# A fitted model's guesses for real and hypothetical materials (not first-principles results)

Mg5Ag4Ge in P4/mmm; ML-r2SCAN; minimum unscreened plasma frequency 6.3 eV
Ba2Mg17 in No. 194; ML-r2SCAN; minimum unscreened plasma frequency 2.9 eV
Cu5MnZn6 in No. 71; ML-r2SCAN; minimum unscreened plasma frequency 6.2 eV
GeTi4O8 in C2/m; ML-r2SCAN; minimum unscreened plasma frequency 0.2 eV
Ga4Sr in No. 74; ML-r2SCAN; minimum unscreened plasma frequency 3.8 eV
Al5CeGaPdZr4 in No. 166; ML-r2SCAN; minimum unscreened plasma frequency 2.0 eV
ErTlZn in No. 65; ML-r2SCAN; minimum unscreened plasma frequency 3.5 eV
Co2Ga5 in No. 194; ML-r2SCAN; minimum unscreened plasma frequency 1.6 eV
C4CoSc3 in No. 71; ML-r2SCAN; minimum unscreened plasma frequency 1.4 eV
Rh2Ta4Ti5 in No. 6; ML-r2SCAN; minimum unscreened plasma frequency 2.4 eV
Rh5Si2Sn in No. 71; ML-r2SCAN; minimum unscreened plasma frequency 3.1 eV
B2BeLa2Rh5 in No. 127; ML-r2SCAN; minimum unscreened plasma frequency 3.2 eV